Machine-learning estimates, not calculations

## I4/mmm NbGa3(112) on Fm-3m Ni(100)
surrogate r2SCAN+rVV10 results
work of separation W$_{sep}$: 3.9 J m⁻²

## I-4 Ni3P(110) on R-3m La2GeI2(0001)
surrogate r2SCAN+rVV10 results
remark: this method failed a lab check: work of separation
work of separation W$_{sep}$: 0.4 J m⁻²

## hexagonal Ti(0001)/L12 Ni$_{3}$Si(111)
surrogate r2SCAN+rVV10 results
work of separation W$_{sep}$: 5.2 J m⁻²

## CaF2-type NiSi$_{2}$(110)/trigonal Mg$_{3}$Sb$_{2}$(0001)
surrogate r2SCAN+rVV10 results
remark: this method failed a lab check: work of separation
work of separation W$_{sep}$: 1 J m⁻²